Calculated results with some random noise added

crystal, symmetry, system, functional, remark, result
SiC, No. 186, "migration of the Bi(Si)–V(Si) pair, 4H, charge state +1, unpaired electrons: 2", approximate r²SCAN, -, energy barrier for migration within the (0 0 1) plane 6.36 eV
ZnSe, No. 216, "sodium hopping between interstitial positions, zinc-blende, charge state +1", approximate r²SCAN, -, barrier to long-range migration in three dimensions 0.57 eV
Ga2O3, C2/m, "P migration by the interstitial mechanism, β-phase, charge +5", approximate r²SCAN, "In r2SCAN a form with the displaced host atom further from the guest, or the host further rearranged, lies up to 0.2 eV below the lowest compact form", barrier to migration in the [0 1 0] direction 1.83 eV
ZrSiO4, No. 141, "aluminum hopping between interstitial positions, zircon-type, charge state +3", approximate r²SCAN, -, barrier to migration in the [0 0 1] direction 0.52 eV
BN, No. 194, "platinum hopping between interstitial positions, hexagonal, charge state 0", approximate r²SCAN, -, energy barrier for migration within the (0 0 1) plane 0.53 eV
C, No. 227, "boron hopping between interstitial positions, diamond-cubic, charge state +1", approximate r²SCAN, -, barrier to long-range migration in three dimensions 1.12 eV
La2O3, No. 164, "migration of the Si(La)–V(La) pair, hexagonal, charge state -2", approximate r²SCAN, "The lowest form's or the saddle's largest moves, in the smaller cell and then in HSE06, add up to over 0.8 Å, so HSE06's value is less sure", energy barrier for migration within the (0 0 1) plane 1.65 eV
GeO2, No. 136, "vanadium hopping between interstitial positions, rutile, charge state +2, unpaired electrons: 3", approximate r²SCAN, -, barrier to migration in the [0 0 1] direction 1.14 eV
Cu2O, No. 224, "cobalt hopping between interstitial positions, cuprite, charge state +1, unpaired electrons: 2", approximate HSE06, "The search reached its limit of time before it had tried every likely hop, so a lower path is likelier than usual", barrier to long-range migration in three dimensions 0.67 eV
Ge, Fd-3m, "Zn migration by the interstitial mechanism, diamond-cubic, charge +2", approximate HSE06, -, barrier to long-range migration in three dimensions 0.16 eV
GaP, F-43m, "In migration by the vacancy mechanism, zinc-blende, on Ga's site, paired with a vacancy of Ga, charge -3", approximate r²SCAN, The r2SCAN search in 216 sites also met a path whose top is at only about 2.1 eV, barrier to long-range migration in three dimensions 2.3 eV
InP, No. 216, "hydrogen hopping between interstitial positions, zinc-blende, charge state +1", approximate HSE06, -, barrier to long-range migration in three dimensions 0.94 eV